TaAu [P4/nmm, tetragonal], Au–Ta exchange defect, charge: 0 by ML-r2SCAN meta-GGA → antisite pair formation energy (nearby sites) 1.8 eV